{"formula": "MgSr₂S₃", "sg": "Imm2, No. 44", "case": "Co_{Mg}", "xc": "ML-HSE06", "remark": "further charges may be stable", "transition level above valence band (+1/0) [eV]": 0.40}
{"formula": "MoIr₃ on top of ZnTe (001)", "xc": "ML-r2SCAN with HSE06 band edges", "remark": "this method failed a lab check", "electron barrier [eV]": 1.54}
{"formula": "Y3InN2", "sg": "P63/mmc", "xc": "ML-r2SCAN", "resistivity at 300 K [μΩ cm]": 33.7}
{"formula": "CaMg₄", "sg": "Immm, No. 71", "case": "Ca–Mg antisite pair, charge: 0", "xc": "ML-r2SCAN", "energy to exchange two nearby atoms [eV]": 0.52}